ML-r2SCAN+rVV10 predicts that the (10-1) surface of Ba3Ca2As4 (C2/m) has a surface energy σ of 0.6 J m⁻².

ML-DFT (r2SCAN) predicts that the (3 1 0) surface of barium calcium germanide Ba4CaGe2 (C2/c) has a surface energy σ of 0.4 J m⁻².

ML-DFT (r2SCAN) predicts that the (1 1 0) surface of copper osmium oxide Cu6OsO8 (Immm) has a surface energy σ of 0.8 J m⁻².

ML-DFT (r2SCAN) gives Ti3W13Se9N6(0 0 1) (C2/m) a surface energy σ of 0.1 J m⁻².

ML-DFT (r2SCAN) gives the (111) surface of Lu3InC (Cmcm) a surface energy σ of 1.4 J m⁻².

ML-r2SCAN+U gives tungsten(VI) oxide(0001) (P6_3/m) a surface energy σ of 0.2 J m⁻².

ML-DFT (r2SCAN) predicts that the (21-30) surface of Zr3Ta2Ge3 (P63/mcm) has a surface energy σ of 2.2 J m⁻².

ML-DFT (r2SCAN) gives the (10-12) surface of iron aluminum iridium oxide FeAlIrO6 (P-31c) a surface energy σ of 1.2 J m⁻².

ML-DFT (r2SCAN) predicts that the (1 0 -1) surface of lanthanum platinum aluminum germanide La2Pt6AlGe (C2/m) has a surface energy σ of 1.2 J m⁻².

ML-DFT (r2SCAN) predicts that BaCaMgMoO6(41-50) (R3) has a surface energy σ of 1.1 J m⁻².

ML-DFT (r2SCAN) predicts that CaSiAs2(1 0 0) (I-42d) has a surface energy σ of 0.7 J m⁻².

ML-r2SCAN+U gives SnNiP2O7(1 1 -1) (P-1) a surface energy σ of 0.5 J m⁻².

ML-r2SCAN+rVV10 gives the (0 1 0) surface of scandium copper nitride ScCu7N8 (Cm) a surface energy σ of 0.9 J m⁻².

ML-DFT (r2SCAN) predicts that the (010) surface of Ca2ZnAsP (Cmc21) has a surface energy σ of 0.9 J m⁻².

ML-r2SCAN+U predicts that the (0 1 0) surface of cesium manganese chromium fluoride CsMnCrF6 (Imma) has a surface energy σ of 0.5 J m⁻².

ML-r2SCAN+D4 predicts that lead(II) sulfide(0 1 1) (P2_1/m) has a surface energy σ of 0.3 J m⁻².